Rough figures, taken from calculations and perturbed at random

At the approximate HSE06 level, the F_O–Ge_Y complex in cubic yttrium oxide in Ia3̄, No. 206 shows a complex binding energy (F_O (q = 0) + Ge_Y (q = -1) ⇌ (F_O-Ge_Y) (q = -1), > 0 is attractive) of 1.35 eV.
According to approximate HSE06, the Be_Ga–Si_Ga complex in CuAu-I ordered In₀.₅Ga₀.₅As in P4̄m2, No. 115 (chemically ordered alloy) (remark: Be_Ga–Si_Ga(0) can rearrange into a lower defect) has a complex binding energy (Fermi level at the valence band maximum, > 0 is attractive) of 0.47 eV.
At the approximate HSE06 level, Ge migration by the vacancy mechanism in La2O3 in P-3m1 (hexagonal, on La's site, paired with a vacancy of La, charge -2) (remark: The lowest form's or the saddle's largest moves, in the smaller cell and then in HSE06, add up to over 0.8 Å, so HSE06's value is less sure) shows an E_m in the (0 0 1) plane of 2.15 eV.
According to approximate HSE06, the Ti_Hf–V_O complex in hafnium oxide in Pca2₁, No. 29 has a complex binding energy (Ti_Hf (q = 0) + V_O (q = +2) ⇌ (Ti_Hf-V_O) (q = +2), > 0 is attractive) of 1.08 eV.